Surrogate-model predictions

| Formula | Functional | Work of separation (WoS) [J m⁻²] |
|---|---|---|
| Pm-3n W(100) on Pm-3m LaPb3(100) | ML-estimated r2SCAN+rVV10 | 3.09 |
| tetragonal FePt(001)/Heusler Co₂FeSi(100) | ML-estimated r2SCAN+rVV10 | 7.25 |
| Pm-3m SrMg(100) on P-6m2 LiPd(0001) | ML-estimated r2SCAN+rVV10 | 2.56 |
| cubic C(111)/rhombohedral Ga₂O₃(0001) | ML-estimated r2SCAN+rVV10 | 1.74 |